Surrogate-model predictions

Formula & Functional & Remark & Work of separation [J/m²] \\
\hline
hexagonal Ti(0001) with a fcc Pt(111) overlayer & ML-estimated r2SCAN+rVV10 & - & 6.52 \\
P212121 BaSiO3(001) on P42/mnm MgF2(101) & ML-estimated r2SCAN+rVV10 & - & 0.99 \\
Fm-3m TiN(100) on P63/mmc Cd(0001) & ML-estimated r2SCAN+rVV10 & - & 0.86 \\
cubic ZrRh$_{3}$(100) with a β-W(100) overlayer & ML-estimated r2SCAN+rVV10 & - & 5.59 \\
Fm-3m Co(100) on Fd-3m Co3O4(100) & ML-estimated r2SCAN+rVV10 & this method failed a lab check: work of separation & 3.27 \\
Fm-3m PbTe(100) on I41/amd ScVO4(110) & ML-estimated r2SCAN+rVV10 & - & 0.35 \\
rhombohedral Ni$_{3}$Se$_{2}$(01$\bar{1}$2) with a CaCu5-type YCo$_{5}$(11$\bar{2}$1) overlayer & ML-estimated r2SCAN+rVV10 & - & 1.98 \\
Au(001)–LaAlO$_{3}$(10$\bar{1}$0) (rhombohedral perovskite type) interface & ML-estimated r2SCAN+rVV10 & this method failed a lab check: a work of adhesion's change between two substrates & 0.83 \\
enargite Cu$_{3}$AsS$_{4}$(010) with a hexagonal MoC(10$\bar{1}$1) overlayer & ML-estimated r2SCAN+rVV10 & this method failed a lab check: work of separation & 2.93 \\
hexagonal MnBi(10$\bar{1}$0) with a cubic LaPd$_{3}$(100) overlayer & ML-estimated r2SCAN+rVV10 & - & 2.4 \\
hexagonal Hf(10$\bar{1}$1) with a delafossite PtCoO$_{2}$(01$\bar{1}$2) overlayer & ML-estimated r2SCAN+rVV10 & - & 4.69 \\
tetragonal PbTiO$_{3}$(100) with a rhombohedral NaLuS$_{2}$(10$\bar{1}$4) overlayer & ML-estimated r2SCAN+rVV10 & - & 1.62 \\
cubic MgAg(110) with an AuCu3-type TmIn$_{3}$(100) overlayer & ML-estimated r2SCAN+rVV10 & - & 1.74 \\
monoclinic Nb$_{2}$Se(001) with a hexagonal Hf$_{2}$S(0001) overlayer & ML-estimated r2SCAN+rVV10 & - & 2.65 \\
orthorhombic Ag$_{3}$PSe$_{4}$(010) with a cubic ZnS(111)B overlayer & ML-estimated r2SCAN+rVV10 & - & 0.57 \\
P42/mnm IrO2(110) on F-43m GaN(100) & ML-estimated r2SCAN+rVV10 & this method failed a lab check: work of separation & 4.48 \\
trigonal SrZn$_{2}$As$_{2}$(10$\bar{1}$1) with a cubic ScAl$_{3}$(100) overlayer & ML-estimated r2SCAN+rVV10 & this method failed a lab check: work of separation & 1.24 \\
tetragonal MnAl(001) with a tetragonal TiAl$_{3}$(101) overlayer & ML-estimated r2SCAN+rVV10 & - & 3.72 \\
cubic Rb$_{2}$O(110) with a tetragonal CuInSe$_{2}$(110) overlayer & ML-estimated r2SCAN+rVV10 & - & 1.07 \\
Im-3m W(110) on P42/mnm NiF2(110) & ML-estimated r2SCAN+rVV10 & this method failed a lab check: work of separation & 1.01 \\
Ima2 Ba2In2O5(100) on I-42d AgInS2(101) & ML-estimated r2SCAN+rVV10 & - & 1.99 \\
tetragonal V$_{5}$Si$_{3}$(100) with a rhombohedral HgIn(01$\bar{1}$2) overlayer & ML-estimated r2SCAN+rVV10 & - & 2.57 \\
cubic Cs$_{2}$TeBr$_{6}$(100) with a tetragonal Pd$_{4}$Se(001) overlayer & ML-estimated r2SCAN+rVV10 & this method failed a lab check: work of separation & 0.52 \\
tetragonal NbP(001) with a cubic V$_{3}$Sb(110) overlayer & ML-estimated r2SCAN+rVV10 & - & 4.98 \\